C<sub>9</sub>H<sub>14</sub>N<sub>2</sub>O<sub>6</sub> (P2<sub>1</sub>, monoclinic) by ML-HSE06 hybrid DFT → estimated energy gap 5.47 eV
SrHfNb<sub>9</sub>Ga<sub>3</sub>O<sub>21</sub> (P2, monoclinic) by ML-r2SCAN meta-GGA → K<sub>0</sub> 143 GPa
CaHf<sub>0.5</sub>Ti<sub>0.5</sub>O<sub>3</sub>/SrHfO<sub>3</sub> heterostructure, (001) orientation, at the in-plane lattice constant of SrTiO<sub>3</sub> by an ML model of a dielectric-dependent hybrid + SOC (remark: this method failed a lab check) → conduction band offset E<sub>c</sub>(second layer) − E<sub>c</sub>(first layer) 1.21 eV
bismuth cadmium selenide (Bi<sub>2</sub>CdSe<sub>4</sub>) (Fd-3m, cubic), (210) face by ML-r2SCAN+rVV10 → surface energy γ 0.46 J m-2
amorphous Hf36Al25Si23Zr16 oxide by ML-r2SCAN+rVV10 (remark: a learned potential made the glass) → mass per unit volume 5.75 g cm⁻³
Ca<sub>2</sub>Sn<sub>2</sub>(CTe<sub>2</sub>)Te<sub>2</sub> (R-3m, rhombohedral) by ML-HSE06 hybrid DFT → static dielectric constant κ 29.4
tantalum nickel selenide (Ta<sub>2</sub>Ni<sub>7</sub>Se) (P4/nmm, tetragonal) by ML-r2SCAN+rVV10 → formation energy from the elements -0.33 eV/atom
Mg<sub>2</sub>AlSbSe<sub>2</sub> (Cmcm, orthorhombic) by ML-r2SCAN meta-GGA → shear modulus μ 22.4 GPa
Cd<sub>2</sub>GeSnAs<sub>4</sub> (I-4, tetragonal), lithium interstitial (Li<sub>i</sub>), at the chemical potential limit most favorable to the defect by ML-r2SCAN+rVV10 with HSE06 band edges (remark: further charges may be stable) → midgap formation energy 0.18 eV
monolayer Bi2Te3 on NbC(100) by ML-r2SCAN+rVV10 with HSE06 band edges (remark: this method failed a lab check) → E<sub>c</sub> − E<sub>F</sub> at the interface -0.86 eV
intermetallic Sm<sub>2</sub>Co<sub>2</sub>Pt (Immm, orthorhombic), (011) face by ML-r2SCAN meta-GGA → work function φ 3.00 eV
1L-ZrNCl on a ZrSiSe electrode by ML-r2SCAN+rVV10 with HSE06 band edges (remark: this method failed a lab check) → E<sub>c</sub> − E<sub>F</sub> at the interface 0.37 eV
film of ZrS(001) on ZrOS(110) by ML-r2SCAN+rVV10 with HSE06 band edges (remark: this method failed a lab check) → E<sub>c</sub> − E<sub>F</sub> at the interface 0.62 eV
yttrium rhodium phosphide (YRh<sub>8</sub>P<sub>2</sub>) (C2/m, monoclinic) by ML-r2SCAN meta-GGA → formation energy from the elements -0.61 eV/atom
Hf3Au4Si2 (P2/m) by ML-r2SCAN meta-GGA → plasma frequency ω<sub>p</sub> 2.97 eV
intermetallic Nd<sub>2</sub>PdPb (P4<sub>2</sub>/mnm, tetragonal), (210) face by ML-r2SCAN+rVV10 → work function φ 3.39 eV
amorphous Ga<sub>14</sub>As<sub>27</sub>Sb<sub>17</sub>S<sub>42</sub> (at.%) by ML-r2SCAN+D3 (remark: a learned potential made the glass) → formation energy E<sub>f</sub> -0.24 eV/atom
intermetallic Ga<sub>2</sub>Pd<sub>3</sub>Pt<sub>2</sub>Au<sub>3</sub> (P422, tetragonal), (210) face by an ML model of the study of adsorption in HSE06+D4 (starting from r2SCAN's structures) → HSE06+D4 adsorption energy of nitrogen 1.14 eV
intermetallic Ti<sub>5</sub>Sn<sub>2</sub> (Ibam, orthorhombic), paired Sn-on-Ti and Ti-on-Sn antisites, charge: 0 by ML-r2SCAN meta-GGA → formation energy of a close antisite pair 1.72 eV
SrPd(SO<sub>3</sub>)<sub>2</sub> (P-1, triclinic) by ML-r2SCAN+rVV10 → electron effective mass m* 4.3 m0
intermetallic TiAl<sub>3</sub>Sn<sub>12</sub>Pt<sub>8</sub> (Imm2, orthorhombic) by ML-r2SCAN+rVV10 → shear modulus μ 39.0 GPa
stack of two TaRuSe<sub>4</sub> monolayers by ML-r2SCAN+rVV10 (remark: this method failed a lab check) → energy per unit area required to separate the layers 0.360 J m-2
TiH2 on AlGaN2(000-1) by ML-r2SCAN meta-GGA → interfacial energy -0.86 J m-2
amorphous Sc61Y20Si19 oxide by ML-HSE06 hybrid DFT (remark: a learned potential made the glass) → estimated electronic gap counting tail states 5.31 eV